Estimates, from a fitted model

# ML-estimated forbidden gap [eV]; ML-estimated static dielectric constant; ML-estimated Debye temperature [kelvin]
Cs₆I₄Se: 3.92 6.5 120
CsSmSe₂: 2.89 11.4 200
Mn₀.₉₅Cu₀.₀₅O₂ (P4₂/mnm, No. 136): 1.02 23.8 670
As2CO8V2: 1.93 9.9 360
Mg₀.₂Zn₀.₈Se: 2.91 8.7 270
RbTaSe₃: 0.65 24.3 150
Ga₂Te₁.₈₄S₀.₁₆Se: 1.42 11.4 210
Nd2Ho3B6Br3O15: 5.33 10.0 360
Tl2Cd3O4: 2.14 17.2 190
LiMn₂GaO₄: 3.48 12.0 510
Al₂TeS₄ (I4/m, No. 87): 2.51 13.3 280
NaNi₂As₃O₁₀: 3.71 7.9 450
Ni₀.₈₅Cd₀.₁₅Ag₂O₂: 1.27 15.4 240
CoSiN₂: 2.24 12.0 700
Cd0.95Hg0.05Se: 1.51 10.2 180
HfS₀.₇₃Se₁.₂₇: 1.43 29.5 200